Compound  Functional  Remark  Work of separation (WoS) [J m⁻²]
tetragonal Ca$_{4}$Sb$_{2}$O(001) covered by orthorhombic SrV$_{2}$O$_{6}$(001)  ML-r2SCAN+rVV10  this method failed a lab check  0.75
cubic BAs(110) covered by cubic RbF(100)  ML-r2SCAN+rVV10  this method failed a lab check  0.19
tetragonal Ba$_{2}$ZnN$_{2}$(110) covered by cubic ErSb(100)  ML-r2SCAN+rVV10  this method failed a lab check  0.94
I-42d CuGaS2(101) on Immm Rb2PtS2(011)  ML-r2SCAN+rVV10  this method failed a lab check  0.54
trigonal Ta$_{2}$C(01$\bar{1}$1) covered by hexagonal Mn$_{5}$Ge$_{3}$(0001)  ML-r2SCAN+rVV10  this method failed a lab check  3.07
rhombohedral RhF$_{3}$(0001) covered by C54 RuAl$_{2}$(111)  ML-r2SCAN+rVV10  this method failed a lab check  4.38
cubic FeRh(111) covered by rhombohedral SrSn$_{2}$As$_{2}$(0001)  ML-r2SCAN+rVV10  this method failed a lab check  2.40
tetragonal TiAl(001) covered by rhombohedral Bi(0001)  ML-r2SCAN+rVV10  this method failed a lab check  2.15
stannite-type Cu$_{2}$CdGeTe$_{4}$(001) covered by trirutile ZnSb$_{2}$O$_{6}$(100)  ML-r2SCAN+rVV10  this method failed a lab check  0.54
rhombohedral CaMgC$_{2}$O$_{6}$(10$\bar{1}$4) covered by orthorhombic K$_{2}$S$_{3}$(100)  ML-r2SCAN+rVV10  this method failed a lab check  0.46
Pm-3m LaCd(110) on R-3m Ba3As2O8(01-12)  ML-r2SCAN+rVV10  this method failed a lab check  1.03
I4/mcm W2B(101) on P63/mmc NiSb(10-10)  ML-r2SCAN+rVV10  this method failed a lab check  2.84